Crystal, Space group, Functional, Energy separation ΔE to the next valence band [eV]
monoclinic TaFe2Ca2N5, P21/c, ML-DFT (r2SCAN), 0.000
monoclinic SnNaF5, C2/c, ML-DFT (r2SCAN), 0.015
monoclinic SnYAgTe3, P21/m, ML-r2SCAN+rVV10, 0.094
C32H26Br2, P-1, ML-r2SCAN+rVV10, 0.056
orthorhombic GaMgAgTe3, Pna21, ML-r2SCAN+rVV10, 0.015
orthorhombic Zn3Mg7F20, Pmn21, ML-DFT (r2SCAN), 0.002
tetragonal Si7S4, I-42m, ML-r2SCAN+rVV10, 0.005
Ir2H4O, P21/c, ML-r2SCAN+rVV10, 0.039
RbGeLaCl6, P-31c, ML-r2SCAN+rVV10, 0.000
Rb4Au2Br5Cl5, P-1, ML-r2SCAN+rVV10, 0.027
Pb11Se6I4Cl6, I4/m, ML-r2SCAN+rVV10, 0.075
triclinic Si24H38Cu4I6S4O4, P-1, ML-r2SCAN+rVV10, 0.056
orthorhombic Na3CsSe2, Pmc21, ML-r2SCAN+rVV10, 0.003
monoclinic UZnSr2O6, P21/c, ML-DFT (r2SCAN), 0.004
monoclinic RuZrO4, P2/c, ML-DFT (r2SCAN), 0.079
orthorhombic NiTl2SeS, Pbcm, ML-r2SCAN+rVV10, 0.023
monoclinic Ir2ScNa3O6, C2/m, ML-DFT (r2SCAN), 0.048
trigonal Ca2SrP2, P-3m1, ML-r2SCAN+rVV10, 0.213
rhombohedral AgK2Rb3Sb2, R-3m, ML-r2SCAN+rVV10, 0.000
orthorhombic RuGe2, Pnnm, ML-DFT (r2SCAN), 0.169
CaYNaTe2S, Cmcm, ML-r2SCAN+rVV10, 0.038
orthorhombic Cu4Bi4Se9, Pnma, ML-DFT (r2SCAN), 0.000
rhombohedral Fr8H5F3, R-3m, ML-r2SCAN+rVV10, 0.209
LaLu7O8F8, P21, ML-r2SCAN+rVV10, 0.025
tetragonal lithium strontium orthosilicate, I-42m, ML-r2SCAN+rVV10, 0.141
monoclinic Ga3AlSc4Ra8O20, C2/c, ML-DFT (r2SCAN), 0.001
rhombohedral HfBa4O6, R-3c, ML-DFT (r2SCAN), 0.002
orthorhombic magnesium metasilicate, P212121, ML-DFT (r2SCAN), 0.000
CaCsBr3, Pnma, ML-r2SCAN+rVV10, 0.000
M'-terbium tantalate, -, ML-DFT (r2SCAN), 0.130
C16H16GeFeAl, P-1, ML-r2SCAN+rVV10, 0.045
hexagonal AlNiLiH6, P63, ML-DFT (r2SCAN), 0.450